Estimates, from a fitted model

Each compound, then its ML-estimated thermal conductivity [W/m·K]
orthorhombic CaCuSiO4 (Pnma) = 3.41
BiS (bismuth monosulfide) = 0.94
La3AgGeSe7 = 0.74
TaMgBi = 4.95
RbCuSb4 = 2.72
orthorhombic Ag2SiSe3 (Cmc21) = 0.221
BeGa4Sn2S3 = 5.3
Zr0.89Ti0.11CoSb = 11.7
Zr2Cl14Hg3 = 0.53
LiAlS2 (lithium aluminum disulfide) = 10.4
K2SiS3 (potassium metathiosilicate) = 1.25
GaBiSBr2 = 0.68
CoN3 = 20.6
BeAg2GeS4 = 0.83
CrTeH2O5 = 3.29
BaGa2GeO6 = 2.66
Yb1.9Sc0.1Si2O7 = 4.49
monoclinic Sc1.32Yb0.68Ge2O7 (C2/m) = 4.69
LiY0.57Lu0.43F4 = 4.22
KYbEu6W2O17 = 2.45
KSe (dipotassium diselenide) = 1.10
Sm2Ge2O7 (samarium pyrogermanate) = 2.56
Tl3NbSe4 = 0.347
CuAs = 21.6
GePdSeO6 = 8.4
NaY0.96Ba0.04F4 = 4.34
ScFSb = 16.6
Pd4Te = 13.4
Cd0.18Mn0.82Te = 1.91
orthorhombic Ga2Fe (Fddd) = 3.47
Cs4SeCl6 = 0.417
Zr0.8Ti0.2CoSb (F-43m) = 11.6